Read every value below as a machine-learned estimate of what the stated method would give, not as a calculation or measurement. Some random noise has been added.

Applied to the Ga4V cluster in Ge with interstitial Co attached, ML-estimated HSE06 gives the sequential binding energy (energy with which the preformed neutral cluster holds one further neutral interstitial) as 2.3 eV.
The neutral-pair binding energy obtained with ML-estimated HSE06 for a defect pair in SiGe with the Sn-on-Ge substitution next to substitutional H on the Si site is 1.11 eV.
Next is Y on the Ge sublattice paired with a single Zn interstitial at nearest-neighbour distance in SiGe (remark: all defects neutral), where ML-estimated HSE06 puts the defect-pair binding energy at 3.4 eV.
The ML-estimated HSE06 functional places the binding energy of the added interstitial for the Mg3V cluster in germanium after capturing the Ag_i defect (remark: all defects neutral) at 3.1 eV.
What does ML-estimated HSE06 give for the interstitial trapping energy of the Pd interstitial trapped by the Zn2V complex in silicon (remark: all defects neutral)? about 3.2 eV.
[ML-estimated HSE06] The incremental interstitial binding energy for silicon containing one Pd atom in an interstitial position attached to the Sb2V cluster (remark: all defects neutral) is 2.9 eV.
The binding energy (energy released when two neutral defects form a neutral pair) that ML-estimated HSE06 assigns to one Cr atom in place of a host Si atom adjacent to interstitial B in SiGe, ordered as zinc blende (the real alloy is random) is about 2.4 eV.
